# A fitted model's guesses for materials that may not exist (not simulated directly)

When Cs2RbK(TeO3)2 (P-3m1) is calculated with ML-hybrid DFT (HSE06), the static εr is 8.
When Zn3FeTi4O12 (R3) is calculated with ML-r2SCANh, the static εr is 30.
When LiV(SO4)2 (R-3) is calculated with ML-r2SCAN+U and HSE06, the static εr is 9.
When YbTa2O5N (Pmn2_1) is calculated with ML-r2SCAN+U and HSE06, the static εr is 44.
When Ni2WO6 (P3) is calculated with ML-r2SCAN+U and HSE06, the static εr is 17.
When InGeS (P-3m1) is calculated with ML-r2SCAN and r2SCAN+rVV10, the static εr is 11.
When PbSnP2S6 (Fddd) is calculated with ML-r2SCAN and PBEsol+U, the static εr is 38.
When Cs9Y3AgCl3O9 (P-1) is calculated with ML-DFT (r2SCAN), the static εr is 11.
We ran ML-r2SCAN and r2SCAN+rVV10 on LiBe2AlS4 (I-42m) and found that its static εr is 7.
We ran ML-DFT (r2SCAN) on Be2GaO2P (Cmc2_1) and found that its static εr is 9.
When HfAlAgSbTe5 (P-1) is calculated with ML-r2SCAN+rVV10, the static εr is 25.
When ordered AuI2.625Cl0.375 (C2/m) is calculated with ML-PBEsol+U, the static εr is 12.
We ran ML-DFT (r2SCAN) on BeGaTeS (R-3m) and found that its static εr is 9.
When V2B2O5 (P2_1/c) is calculated with ML-r2SCAN+U and HSE06, the static εr is 6.2.
When BiCl3 (P-31c) is calculated with ML-r2SCAN+U+rVV10 and HSE06, the static εr is 12.
When GaAsO4·H2O (C2/c) is calculated with ML-r2SCANh, the static εr is 8.
When NaTiF4 (Pbcn) is calculated with ML-r2SCAN+U and HSE06, the static εr is 6.4.
We ran ML-r2SCAN and r2SCAN+rVV10 on Li3GeS2 (P4_2/mnm) and found that its static εr is 13.
We ran ML-DFT (r2SCAN) on HoHS (P-6m2) and found that its static εr is 14.
When Mg2ScMoO6 (P1) is calculated with ML-r2SCAN+U and HSE06, the static εr is 20.
We ran ML-r2SCAN and r2SCAN+rVV10 on Rb2Se (Pnma) and found that its static εr is 8.
When RaCaMnTe3 (Cmcm) is calculated with ML-r2SCAN+rVV10 and PBEsol+U, the static εr is 12.
When ordered MgSe0.75S0.25 (P-1) is calculated with ML-r2SCAN and r2SCAN+rVV10, the static εr is 14.
We ran ML-r2SCANh on Sr16Ge15MoO48 (C2/c) and found that its static εr is 22.
When Dy5Al3O12 (Ia-3d) is calculated with ML-DFT (r2SCAN), the static εr is 13.
We ran ML-r2SCAN and r2SCAN+rVV10 on CeAg2S3 (Cmmm) and found that its static εr is 26.
We ran ML-r2SCAN and r2SCAN+rVV10 on Ba5SrS6 (C2/m) and found that its static εr is 13.
When NaBa4Be2Zr2Mn6O18Cl3 (P4_2nm) is calculated with ML-DFT (r2SCAN), the static εr is 18.
When Li2V2SiS6 (Cc) is calculated with ML-DFT (r2SCAN), the static εr is 14.
We ran ML-DFT (r2SCAN) on Ca2BeCu2GeP4 (Pbcm) and found that its static εr is 18.
When LiCo2Ta3O10 (P2_1/m) is calculated with ML-r2SCAN+U and HSE06, the static εr is 21.
When MnICl (P4/nmm) is calculated with ML-r2SCAN and r2SCAN+rVV10, the static εr is 8.